Estimated by a model fitted to DFT

rock-salt MgO, Y$_\text{Mg}$–V$_\text{O}$ complex by ML-estimated HSE06 => binding energy for Y$_\text{Mg}$[0] + V$_\text{O}$[0] + e⁻ -> (Y$_\text{Mg}$-V$_\text{O}$)[−1] (positive = bound) 0.95 eV
monoclinic HfO$_2$ (#14), Ag$_\text{Hf}$–Be$_\text{Hf}$ complex by ML-estimated HSE06 => binding energy for Ag$_\text{Hf}$[0] + Be$_\text{Hf}$[+1] -> (Ag$_\text{Hf}$-Be$_\text{Hf}$)[+1] (positive = bound) 1.28 eV